Machine-learning estimates, not calculations

With ML-predicted HSE06, we obtain for a Cu_i interstitial paired with interstitial N in α-Al2O3 in R-3c an energy gain upon Cu_i(+2) + N_i(0) → Cu_i–N_i(+2) of 0.79 eV.
Calculations on a single O interstitial paired with N on the Si sublattice at nearest-neighbour distance in zinc-blende SiC with ML-HSE06 yield a binding energy for E_F pinned at the valence band's top of 0.76 eV.
With ML-predicted HSE06, we obtain for W on Hf's site next to interstitial Ni in monoclinic HfO2 (remark: shallow levels aren't counted) a CBM-referenced depth of ε(-2/-3) of 0.36 eV.
With surrogate HSE06, we obtain for a Sn_Al substitution beside a Be_Al substitution in wurtzite AlN a complex binding energy for total charge +1 of 0.14 eV.
With ML-predicted HSE06, we obtain for a single Cu interstitial directly beside interstitial Be in diamond cubic Si in Fd-3m (remark: shallow levels aren't counted) a ε(+1/0) above the valence band maximum of 0.99 eV.
Calculations on a single F interstitial directly beside the Be_Zn substitutional defect in wurtzite ZnO with ML-predicted HSE06 yield a complex binding energy for total charge +1 of 0.76 eV.
Calculations on a nearest-neighbor pair of Te at an O site and Ta replacing a Zr atom in monoclinic ZrO2 with ML-HSE06 (remark: shallow levels aren't counted) yield a +7/+5 level, VBM-referenced of 0.53 eV.
With ML-HSE06, we obtain for Na substituting for Hf next to Te substituting for O in Hf0.5Zr0.5O2 in hafnia's polar orthorhombic form, with Hf and Zr in alternate (001) planes (remark: shallow levels aren't counted) a CBM-referenced depth of ε(+1/-1) of 3.35 eV.
Calculations on the In-on-B substitution directly beside the Si_N substitutional defect in h-BN in P63/mmc with ML-estimated HSE06 yield a charge-neutral pair binding energy of 1.39 eV.